Surrogate-model predictions

Formula, System, Functional, Result
4H-silicon carbide, S dopant on a C site neighboring an interstitial vanadium atom, ML-predicted HSE06, binding energy (positive if they attract) (S_C(+1) + vanadium_i(0) → S_C–vanadium_i(+1)) 1.33 eV
corundum (aluminum oxide), (Si_Al–Cu_i) defect complex, ML-HSE06, binding energy (positive if they attract) (Si_Al(-1) + Cu_i(+1) → Si_Al–Cu_i(0)) 2.14 eV